1. LaRh₂Cu₂B (P4/mmm): ML-r²SCAN lowest bulk plasmon energy 12.1 eV